{"formula": "Cmcm CrB(010) on Fm-3m Ac(110)", "xc": "ML-r2SCAN+rVV10", "remark": "this method failed a lab check", "ideal work of separation [J/m2]": 2.88}
{"formula": "monolayer α-In2Se3 (octahedral In down) on Ag(100)", "xc": "ML-r2SCAN+rVV10", "unrelaxed work of separation W_sep [J/m2]": 0.91}
{"formula": "Ti₄AlN (001)", "sg": "Imma", "xc": "ML-r2SCAN", "surface formation energy [J/m2]": 1.96}
{"formula": "Cs₁₄HgSe₇I₃₀Br₁₄", "sg": "C2/m", "xc": "ML-HSE06", "estimated VBM–CBM gap [eV]": 1.89}